Estimates, from a fitted model

For each compound: ML-estimated bulk modulus [GPa]; ML-estimated Young's modulus [GPa]
Ir0.14Rh0.86 (Fm-3m): 279 390
ordered InSb$_{0.5}$P$_{0.5}$: 58 68
SbTi2: 108 110
Y$_{2}$Se$_{3}$ (P2$_{1}$/c): 57 70
Zr$_{3}$PtCu$_{2}$: 132 120
RuAl(LaO$_{3}$)$_{2}$: 178 190
KInH$_{4}$: 10.3 16
H$_{2}$MnO$_{3}$: 64 110